Machine-learning estimates, not calculations

When tetragonal SrGa$_4$(101) grown on rock-salt NaI(100) is calculated with ML-predicted r2SCAN+rVV10 (remark: this method failed a lab check: work of separation), the work of separation is 0.4 J/m².
When Td-WTe$_2$(001) grown on tetragonal GeO$_2$(100) is calculated with ML-predicted r2SCAN+rVV10 (remark: this method failed a lab check: work of separation), the work of separation is 0.3 J/m².